O$_{15}$P$_{4}$Sr$_{5}$ (P$\bar{3}$m1, No. 164), (10$\bar{1}$0) surface plane, from the bulk band edges
functional: ML-DFT-HSE06
IP: 6.32 eV

BaGe$_{2}$Ni (R$\bar{3}$m, No. 166)
functional: ML-DFT-r2SCAN
modulus of rigidity (G): 36.2 GPa

Bi$_{2}$O$_{6}$Te (Cmce, No. 64), (001) surface plane
functional: ML-RPBE
RPBE ΔE$_{ads}$(*H): -0.70 eV

B$_{2}$CNNi$_{2}$Zn$_{2}$ (P4mm, No. 99)
functional: ML-DFT-r2SCAN
predicted bandgap energy: 0.00 eV

Ag2SnSe2 (C2/c)
functional: ML-r²SCAN+rVV10
formation energy per atom: -0.20 eV atom⁻¹

Ag$_{6}$As$_{4}$S$_{12}$Zn$_{3}$ (R3, No. 146), Co dopant on a Zn site
functional: ML-DFT-HSE06
remark: further charges may be stable
trap level E$_{t}$ − E$_{v}$ (0/-1): 1.66 eV

Ca$_{3}$Ge (R$\bar{3}$c, No. 167)
functional: ML-DFT-r2SCAN
bulk modulus B: 28.9 GPa

junction between La$_{0.5}$Bi$_{0.5}$Sc$_{0.5}$In$_{0.5}$O$_{3}$ and AgTa$_{0.5}$Sb$_{0.5}$O$_{3}$, strained to AgTaO$_{3}$ (001)
functional: an ML model of a dielectric-dependent hybrid+SOC
remark: this method failed a lab check
CBO (second layer relative to the first layer): -0.70 eV